For cerium platinum selenide (CePt2Se7) (I4/mmm): ML-estimated lattice constant c ≈ 19.90 Å